Estimates, from a fitted model

Columns: ML-estimated melting point [kelvin]; ML-estimated Debye temperature θ_D [K]; ML-estimated ΔH_f [eV/atom]
Yb4EuO7: 2488 377 -3.68
Ga$_{0.8}$Fe$_{0.2}$I$_3$: 560 115 -0.57
Tb26Ir8Au9: 1457 174 -0.75
Rb$_{0.5}$Cs$_{0.5}$Cl: 895 165 -2.27
Cr$_3$Au: 1643 325 0.10
Li$_6$AsO$_5$I (space group F$\bar{4}$3m): 1308 422 -2.03
Fe4MnAl5: 1562 522 -0.29
Ba2CuO3: 1805 334 -2.25
LiCoS$_2$: 1250 387 -0.88
Sr$_{26}$Ru$_8$Bi$_9$: 1230 175 -0.51
Dy$_{26}$Os$_8$Sn$_9$: 1670 210 -0.62
Gd$_{0.5}$Nd$_{0.5}$S$_{1.01}$O$_{0.015}$: 2377 262 -2.30
FeBe$_{22}$: 1654 1120 -0.05
Rb2LaCl5: 950 190 -2.53
Ta$_{2.85}$Co$_{1.15}$: 2084 292 -0.15
Ag$_4$SnHgGeS$_7$: 1023 192 -0.30
VMo$_8$: 2587 448 -0.06
Ga$_2$SiO$_5$: 1792 603 -2.61
CrCo2: 1622 558 0.05
Sr2Ni(BO3)2: 1716 480 -2.77
CsClF: 519 142 -2.00
Tl$_3$AsTe$_3$: 573 98.0 -0.22
Hf$_3$SiC$_4$: 2807 468 -0.70
Sr$_4$Sb$_2$O$_9$: 2217 424 -2.66
ScSeF: 1727 336 -2.92
EuAl$_3$ (space group Fm$\bar{3}$m): 1413 345 -0.35
Sb3O4F: 900 245 -1.62
Y$_{0.04}$Hf$_{0.96}$C$_{0.94}$: 3966 563 -1.08
Ag$_2$FeSiSe$_4$: 1031 194 -0.37
K3La2H4F13: 702 291 -3.12
La4Bi2.7Sb0.3: 1935 175 -1.08
molybdenum(VI) sulfide (MoS$_3$): 1001 277 -0.64